Task: estimate the ML-r²SCAN+rVV10 with HSE06 band edges result for the NdScO3(100) (Pnma)/SrTa2O6(001) (Pnma) interface (remark: 4f levels left out).
Answer: valence offset (film less substrate) 0.46 eV

Task: estimate the ML-DFT (r2SCAN) result for the (010) surface of PbAgRbAs2S5 (P-1).
Answer: surface energy 0.22 J/m²

Task: estimate the ML-r²SCAN+U result for Mn4Sb2O9 (P-3c1) (calculated at 300 K).
Answer: isotopically pure lattice thermal conductivity 5.1 W/(m K)

Task: estimate the ML-r²SCAN+rVV10 result for amorphous 34.6B2O3·19.2Al2O3·24.6SiO2·21.5CaO (remark: a learned potential made the glass).
Answer: Young's modulus 61 GPa